{"formula": "Bi2OS2", "sg": "No. 2", "xc": "ML-HSE06+D3", "estimated Eg [eV]": 1.8}
{"formula": "C12H8Br2O2S", "sg": "No. 15", "xc": "ML-r²SCAN+rVV10", "me* [mₑ]": 5}
{"formula": "Ru in Al at 550 K", "xc": "ML-r2SCAN", "free energy change per solute atom on segregation from the bulk to grain boundaries [eV]": -0.5}
{"formula": "Au(111) on Ti-ended CaTiO3(010) (orthorhombic perovskite structure)", "xc": "ML-r²SCAN+rVV10", "remark": "this method failed a lab check", "ideal work of separation (W_sep) [J/m²]": 0.8}
{"formula": "Fr2FeF5", "sg": "No. 123", "xc": "ML-r2SCAN", "effective mass (holes) [mₑ]": 8}
{"formula": "Rb2ZnSiTe4", "sg": "No. 82", "case": "(110) face", "xc": "ML-r2SCAN", "energy of adsorption of CO (r²SCAN meta-GGA) [eV]": -0.4}
{"formula": "amorphous aluminum tantalum titanium silicon oxide (Ta/(Al+Ta+Ti+Si) = 0.32, Ti/(Al+Ta+Ti+Si) = 0.17, Si/(Al+Ta+Ti+Si) = 0.14)", "xc": "ML-r2SCAN", "remark": "a learned potential made the glass", "static relative permittivity": 12}
{"formula": "LiYAl4GeC3", "sg": "No. 160", "xc": "ML-r2SCAN", "direction-averaged coefficient of linear thermal expansion (CLTE) at 300 K [ppm/K]": 8}
{"formula": "CdZn2Ge2", "sg": "No. 164", "xc": "ML-PBEsol+SOC", "room-temperature resistivity [uOhm cm]": 25}
{"formula": "lutetium monosilicide/cadmium selenide (000-1) contact", "xc": "ML-r²SCAN with HSE06 band edges", "remark": "this method failed a lab check", "electron barrier height [eV]": -0.1}
{"formula": "Fe2TaAl", "sg": "No. 139", "xc": "ML-r2SCAN", "estimated Eg [eV]": 0.5}
{"formula": "amorphous SiO2/HfO2 with an oxide layer of 50% Sn and 50% Zr", "xc": "ML-r2SCAN", "remark": "a learned potential made the glass; this method failed a lab check; the HfO2 is largely crystalline", "threshold voltage shift ΔVth [V]": -0.10}